Estimates from a network trained on simulations for possibly hypothetical materials (not calculations)

When YAuV4N2 [P-6m2, No. 187] is calculated with ML-DFT (r2SCAN), the shear modulus is 90 GPa. We ran ML-r²SCAN+U on Cs<sub>2</sub>FeNiO<sub>4</sub> [P422] and found that its shear modulus is 17.7 GPa. We ran ML-DFT (r2SCAN) on AuIn<sub>3</sub>Rh<sub>2</sub> [Pnma] and found that its shear modulus is 37.7 GPa. When YBe2B4O8(BO3) [Pna21] is calculated with ML-DFT (r2SCAN), the shear modulus is 110 GPa. We ran ML-DFT (r2SCAN) on AlCa<sub>3</sub>In<sub>3</sub> [C2/m] and found that its shear modulus is 22.8 GPa. When BaIn<sub>5</sub>PdPt [Imm2] is calculated with ML-DFT (r2SCAN), the shear modulus is 31.1 GPa. We ran ML-DFT (r2SCAN) on GdO<sub>19</sub>Ta<sub>7</sub> [P-6c2] and found that its shear modulus is 56 GPa. When GeTe<sub>3</sub> [R-3] is calculated with ML-DFT (r2SCAN), the shear modulus is 9.3 GPa.